Estimates for ideal, clean interfaces

rhombohedral KLaTe<sub>2</sub>(0001) covered by tetragonal FePt(101)
functional: surrogate r2SCAN+rVV10
remark: this method failed a lab check: work of separation
ideal work of separation: 0.37 J m-2

cubic CaS(100) covered by tetragonal Rb<sub>2</sub>CaH<sub>4</sub>(001)
functional: surrogate r2SCAN+rVV10
ideal work of separation: 0.24 J m-2

hexagonal Ru<sub>7</sub>B<sub>3</sub>(0001) covered by rhombohedral PdCoO<sub>2</sub>(0001)
functional: surrogate r2SCAN+rVV10
ideal work of separation: 4.76 J m-2

P6/mmm ThNi2(10-10) on P6422 TaSi2(0001)
functional: surrogate r2SCAN+rVV10
ideal work of separation: 4.86 J m-2